Estimated by a model fitted to DFT

SiC (space group P63mc), Cl_Si bound to a nearest-neighbour Si vacancy, q = 0, 4H by ML-predicted r2SCAN -> migration energy 5.32 eV